These notes report only estimates from a machine-learned model of what the named methods would give, not calculations or measurements. Some random noise has been added.

Property: pair binding energy for neutral defects (energy released on pairing); system: a pair made of substitutional P and interstitial Nb in silicon-I; ML-predicted HSE value: 0.90 eV.
Q: What is the ML-predicted HSE binding energy (positive if they attract) (between neutral defects) for a complex of In on a lattice site and a C interstitial defect in diamond cubic silicon (Fd-3m, cubic)? A: 0.84 eV.
Here the interstitial binding energy (relative to the existing neutral cluster and a distant neutral interstitial, positive if bound) for interstitial Cr trapped by the dopant-decorated vacancy In3V in Ge is given by ML-predicted HSE as 2.39 eV.
Going by ML-predicted HSE, the association energy (neutral pair from neutral constituents, isolated defects minus complex) for the Ag_Ge-H_i complex in α-Ge should be 0.79 eV.
ML-predicted HSE puts the E_bind for neutral pair from neutral constituents (> 0 is attractive) for the Pd_i-Nb_i complex in Si-I at 1.48 eV.
Question: For a complex of a barium atom occupying a germanium lattice site and cobalt in an interstitial position in zinc-blende Si0.5Ge0.5 (chemically ordered alloy), what is the binding energy (positive if they attract) (between neutral defects) in ML-predicted HSE? Answer: 2.34 eV.
ML-predicted HSE puts the incremental binding energy (separate cluster and interstitial minus the combined complex, all neutral) for Pd at an interstitial site held at the dopant-decorated vacancy Ge4V in diamond cubic Si (Fd-3m) at about 3.3 eV.
The ML-predicted HSE value of the sequential binding energy (energy with which the preformed neutral cluster holds one further neutral interstitial) for interstitial B trapped by a single S4V defect in diamond-cubic Ge (Fd-3m) is 3.9 eV.
What does ML-predicted HSE give for the pairing energy for neutral pair from neutral constituents (energy released on pairing) of a pair made of a substitutional Mn dopant and an interstitial Ru atom in Si-I? 2.1 eV.
[ML-predicted HSE] The Eb (neutral defects, positive if bound) for a Cu–Sr defect pair (Cuᵢ–Sr_Si) in Si is 2.6 eV.
The ML-predicted HSE value of the complex binding energy (> 0 is attractive) for neutral defects for the Crᵢ–La_Ge center in zinc-blende Si₀.₅Ge₀.₅ (F-43m, ordered alloy structure) is 1.9 eV.
Based on ML-predicted HSE, the binding energy (positive if they attract) (between neutral defects) for a F atom occupying a Si lattice site next to a Zn atom occupying a Ge lattice site (F_Si–Zn_Ge) in zinc-blende Si0.5Ge0.5 (an ordered alloy) is estimated at 1.6 eV.
When the BeV complex in diamond cubic Si (Fd-3m) with an extra S atom between lattice sites attached is treated with ML-predicted HSE, the capture energy (drop in energy on adding one neutral interstitial to the neutral cluster) is 6.04 eV.
Note that the ML-predicted HSE stepwise interstitial binding energy for an interstitial Mo atom held at the dopant-decorated vacancy SnV in diamond-cubic Ge (Fd-3m) (remark: all defects neutral) is 2.3 eV.
The ML-predicted HSE number for the pairing energy (> 0 is attractive) for neutral pair from neutral constituents of Ni on Ge's site next to interstitial Na in zinc-blende SiGe (F-43m, an ordered alloy) is about 1.4 eV.
At the ML-predicted HSE level, the binding energy (> 0 is attractive) for neutral pair from neutral constituents for the complex formed by a substitutional manganese dopant and a carbon interstitial defect in diamond-cubic germanium (Fd-3m, No. 227) is about 2.9 eV.
The ML-predicted HSE result for the interstitial detachment energy (cost of moving the added interstitial far from the cluster, all species neutral) of the Zn2V cluster in diamond-cubic Ge with one W atom in an interstitial position attached is 2.65 eV.
In the case of a vacant site bordered by four S in substitutional positions in Si-I with the N interstitial attached (remark: all defects neutral), the interstitial-to-cluster binding energy from ML-predicted HSE is -1.3 eV.
